Estimates, from a fitted model

Columns: ML-estimated direct gap E_g^d [electronvolts]; ML-estimated energy of formation [eV per atom]; ML-estimated bulk modulus [GPa]; ML-estimated θ_D [K]; ML-estimated melting point [K]
NaSn2P3S12 is 2.96, -0.51, 19, 220, 860
La0.05Nd0.95B3O6 is 7.23, -3.07, 140, 560, 1500
tin indium sulfide Sn0.94In0.06S is 1.28, -0.50, 33, 220, 1000
Cd3O2Cl2 is 3.58, -1.37, 69, 230, 1200
Ga1.7Co0.3O3 is 3.97, -2.12, 200, 560, 1900
KSbI4 is 2.09, -0.73, 12, 110, 640
silver copper bismuth selenide Ag0.176Cu0.044Bi2Se3 is 0.56, -0.31, 41, 160, 950
CaCu3Si4O12 is 3.12, -2.51, 150, 640, 1600